Output of a DFT surrogate for known or invented materials (not calculations).

Compound, Symmetry, Method, High-frequency dielectric constant
TmTiO3Cl, C2/m, ML-r²SCAN, 4.31